Estimates, from a fitted model

Columns: ML-estimated band gap energy [eV]; ML-estimated high-frequency dielectric constant; ML-estimated thermal conductivity κ [W/(m K)]; ML-estimated heat of formation [eV/atom]; ML-estimated bulk modulus [gigapascals]
Cu0.7929Ag0.0881Ga5.544Se7.575 = 1.88 6.9 2.48 -0.73 46.3
Ca(SH)2·H2S = 4.31 3.61 3.41 -0.75 21.7
N2ORu2 = 0.68 15.6 20.7 -0.18 235
Ag2Si0.02Ge0.98S2Se = 1.75 7.1 0.201 -0.29 51
AgGaS6Sb2 = 1.87 7.9 0.82 -0.40 29.3
GeHo3N5Nd4Se5 = 1.86 7.0 1.75 -1.8 85
NaCa2Nb3O10 = 3.66 4.34 1.57 -3.0 115
Ge0.51TePb0.49 = 0.49 18.5 0.76 -0.28 31.4
CsMgS3Sm = 3.42 4.29 1.14 -2.0 31.9
Br24Ca2Cs8Se3 = 2.48 3.81 0.362 -1.4 13.2
Er(GaS2)3 = 2.82 5.8 1.29 -1.3 53
P2SbSr3 = 0.81 7.7 1.50 -1.1 44.8
AlCrNd2O6 (#167) = 3.53 4.41 3.75 -3.4 187
Sr1.96Pb0.04I2O = 4.17 3.72 1.08 -2.4 26.6
As3Cd3Y = 0.57 13.2 2.23 -0.58 58
SrHg0.03C0.97O3 = 5.71 2.75 1.22 -2.5 62